# Estimates from a network trained on simulations for possibly hypothetical materials (not calculations)

Compound & Space group & Functional & Reflectance at the local minimum of the reflection spectrum [%] \\
\hline
FeCaP$_2$ & P2/m, #10 & ML-DFT (r2SCAN) & 36.5 \\
Ba2MgLa4In3 & P-4m2 & ML-DFT (r2SCAN) & 54.1 \\
Zn$_3$CaSi & Imma, #74 & ML-DFT (r2SCAN) & 48.1 \\
Rh$_5$Os$_5$S$_2$ & P6$_3$/mmc, #194 & ML-DFT (r2SCAN) & 59.5 \\
IrRh$_3$La$_8$ & Cm, #8 & ML-DFT (r2SCAN) & 42.4 \\
LaTiPt2Nb & I-4m2 & ML-DFT (r2SCAN) & 44.4 \\
Sn$_3$CuIn$_4$Zn$_7$P & P3m1, #156 & ML-DFT (r2SCAN) & 71.1 \\
GaMn$_4$Cr & Ia$\bar{3}$, #206 & ML-DFT (r2SCAN) & 43.3 \\
TbFeGa$_{5}$ & P4/mmm, tetragonal & ML-DFT (r2SCAN) & 54.5 \\
Ru$_7$Zn$_4$Ge$_6$ & Im$\bar{3}$m, #229 & ML-DFT (r2SCAN) & 41.4 \\
GaAg$_2$AuCu & Imm2, #44 & ML-DFT (r2SCAN) & 55.8 \\
VTiSe$_4$ & P2/m, #10 & ML-r²SCAN+rVV10 & 29.4 \\
RuCoScSi$_2$ & I$\bar{4}$m2, #119 & ML-DFT (r2SCAN) & 40.1 \\
TiCuAl2 & P4/mmm & ML-DFT (r2SCAN) & 43.2 \\
Cu$_4$Ti$_3$Ta$_2$Mg & P4/mmm, #123 & ML-DFT (r2SCAN) & 48.0 \\
Au$_2$GaEr$_2$La$_2$Se & Cmcm, #63 & ML-r²SCAN+rVV10 & 34.6 \\